Crystal	Symmetry	Functional	Result
C14H6TlClN2O4	P-1, no. 2	ML-r²SCAN+rVV10 shifted to the HSE06 gap	predicted onset above band gap 0.070 eV
Sc2Li3Ag3Cl12	Ia-3d, no. 230	ML-r2SCAN	vibrational free energy (200 K) 4.4 meV/atom
NbHf3C	Cmcm, no. 63	ML-r2SCAN	permittivity at 633 nm (ε2) 19.1
MgNi3Ca2As4	P-4m2, no. 115	ML-r2SCAN	absorption of a small sphere in water (700 to 1350 nm) 10.7 μm²/μm³